Estimates for ideal, clean interfaces

formula	method	remark	separation work [J/m2]
cubic Pt (100) on tetragonal CaGeN2 (001)	ML-predicted r2SCAN+rVV10	this method failed a lab check: work of separation	3.21
cubic BaMoO3 (110) on cubic Si (100)	ML-predicted r2SCAN+rVV10	this method failed a lab check: work of separation	2.7
tetragonal Pt2Si (100) on cubic ZrIr3 (100)	ML-predicted r2SCAN+rVV10	-	4.1
tetragonal TaO2 (101) on HfO2 (210) [Pca21]	ML-predicted r2SCAN+rVV10	this method failed a lab check: work of separation	2.3